{"formula": "Zr5Ga2N3", "sg": "R-3m", "case": "neutral Ga vacancy, Ga-rich", "xc": "ML-r²SCAN", "formation energy E_f [eV]": 2.87}
{"formula": "As2Ga2Sr", "sg": "No. 10", "case": "neutral gallium vacancy, at the Ga-rich extreme", "xc": "ML-r²SCAN", "formation energy E_f [eV]": 2.07}
{"formula": "silicon(IV) oxide", "sg": "No. 136", "case": "neutral silicon vacancy, at the Si-rich extreme", "xc": "ML-r²SCAN", "formation energy E_f [eV]": 14.94}
{"formula": "AsCuNb", "sg": "No. 189", "case": "neutral arsenic vacancy, at the As-rich extreme", "xc": "ML-r²SCAN", "formation energy E_f [eV]": 1.84}
{"formula": "Ge4La3Ni2Zn2", "sg": "No. 71", "case": "neutral germanium vacancy, at the Ge-rich extreme", "xc": "ML-r²SCAN", "formation energy E_f [eV]": 2.40}
{"formula": "Li2S4SnZn", "sg": "No. 31", "case": "neutral sulfur vacancy, at the S-rich extreme", "xc": "ML-r2SCAN+rVV10", "formation energy E_f [eV]": 2.00}
{"formula": "Ni5Y", "sg": "No. 191", "case": "neutral nickel vacancy, at the Ni-rich extreme", "xc": "ML-r²SCAN", "formation energy E_f [eV]": 1.27}
{"formula": "ordered Si0.75Sn0.25GeTe3", "sg": "No. 11", "case": "neutral silicon vacancy, at the Si-rich extreme", "xc": "ML-r²SCAN", "formation energy E_f [eV]": 0.83}